This document contains no calculations or measurements, only machine-learned estimates of what each named method would give. Some random noise has been added.

In ML-predicted r2SCAN meta-GGA, the separation energy per unit area (after relaxation, impurity kept on the side that minimizes the energy) associated with Mg(0001) bonded to B-terminated ScB2(11-21) (aluminium diboride type) with 6.4e14 Cr atoms per square centimetre in between (remark: not checked against measurements) is about 2.2 J/m2.
The short answer is that the ML-predicted r2SCAN meta-GGA relaxed work of separation for a layer of Au(111) on a substrate of RuO2(100) (rutile type) with B at 0.92 monolayer coverage sandwiched between them (remark: not checked against measurements) is 0.8 J/m2.
Method: ML-predicted r2SCAN meta-GGA; property: relaxed separation work (lower of the values for leaving the impurity on the film or on the substrate); structure: Ir(001) on Na2O(111) (antifluorite type) with F at 1/2 monolayer coverage trapped beneath the film (remark: not checked against measurements); value: 0.9 J/m2.
System: an overlayer of Mo(110) on Sr-terminated SrHfO3(010) (orthorhombic perovskite type) with O at 9.0 atoms per nm² at the buried interface (remark: not checked against measurements); functional: ML-predicted r2SCAN meta-GGA; work of separation: 0.7 J/m2.
